Surrogate-model predictions

Crystal	Space group	Case	Method	Remark	Result
wurtzite gallium(III) nitride	P63mc, #186	Y_Ga-Ca_Ga complex	surrogate HSE	shallow levels aren't counted	transition level ε(0/+) measured down from the CBM 3.09 eV
zinc-blende GaAs	F-43m	vacancy of Ga next to interstitial vanadium (V, which isn't a vacancy)	ML-estimated HSE	shallow levels aren't counted	transition level ε(2−/−) measured down from the CBM 0.2 eV
bixbyite In2O3	Ia-3	As on O's site next to W on In's site	estimated HSE	shallow levels aren't counted	transition level ε(2+/4+) measured down from the CBM 1.84 eV
carbon	Fd-3m, #227	Na_i-P_C complex	ML-HSE	shallow levels aren't counted	transition level ε(0/+) measured down from the CBM 1.19 eV
ordered Hf0.5Zr0.5O2	Pc, #7	F_i-Lu_Hf complex, ordered alloy phase	ML-estimated HSE	shallow levels aren't counted	transition level ε(−/0) measured down from the CBM 4.45 eV
monoclinic hafnia	P21/c, #14	La_Hf-As_Hf complex	ML-estimated HSE	shallow levels aren't counted	transition level ε(4−/2−) measured down from the CBM 0.66 eV